Estimated by a model fitted to DFT

Crystal, Space group, System, Theory, Remark, Result
m-hafnia, -, Hf-Fe pair (Hf(O)–Feᵢ), ML-HSE, shallow levels aren't counted, transition level above valence band (-1/-2) 5.16 eV
bixbyite indium(III) oxide, Ia3̄, Ca-Si pair (Ca(In)–Si(O)), ML-HSE, shallow levels aren't counted, transition level above valence band (+5/+3) 1.92 eV
tetragonal germania, -, N-Fe pair (N(O)–Feᵢ), ML-estimated HSE, shallow levels aren't counted, transition level above valence band (+3/+2) 0.52 eV
4H-silicon carbide, -, Cl-Ti pair (Cl(C)–Ti(Si)), ML-predicted HSE, shallow levels aren't counted, transition level above valence band (+2/+1) 2.09 eV
zircon (ZrSiO₄), -, Zr-Na pair (Zr(Si)–Naᵢ), surrogate HSE, shallow levels aren't counted, transition level above valence band (+1/-1) 5.6 eV
zinc blende indium(III) phosphide, -, B-Be pair (B(In)–Be(In)), surrogate HSE, shallow levels aren't counted, transition level above valence band (+1/-1) 0.07 eV
alpha-Al2O3, R-3c, Lu on Al's site next to interstitial F, ML-predicted HSE, shallow levels aren't counted, transition level above valence band (+1/0) 0.75 eV
beta-gallium(III) oxide, -, N-C pair (N(O)–Cᵢ), ML-HSE, shallow levels aren't counted, transition level above valence band (+2/+1) 1.15 eV
monoclinic zirconium dioxide, P2₁/c, complex of an interstitial H atom and an interstitial vanadium atom, ML-estimated HSE, shallow levels aren't counted, transition level above valence band (+2/+1) 3.51 eV
diamond cubic Si, Fd-3m, B on Si's site next to Ca on Si's site, ML-estimated HSE, shallow levels aren't counted, transition level above valence band (+1/0) 0.13 eV
B3 aluminum arsenide, -, Sr-vacancy pair (Sr(Al)–V(Al)), ML-estimated HSE, shallow levels aren't counted, transition level above valence band (-1/-2) 1.1 eV
sinoite (disilicon dinitride oxide), -, Fe-H pair (Feᵢ–Hᵢ), surrogate HSE, shallow levels aren't counted, transition level above valence band (0/-1) 4.75 eV